Properties predicted by machine learning for possibly hypothetical materials (not simulated directly)

Q: What does ML-HSE06+SOC give for the interface of In₀.₃₁₂₅Ga₀.₆₈₇₅As with CdS₀.₇₅Te₀.₂₅, strained to InP (110) (remark: this method failed a lab check)?
A: The hole barrier from In₀.₃₁₂₅Ga₀.₆₈₇₅As into CdS₀.₇₅Te₀.₂₅ is 0.69 eV.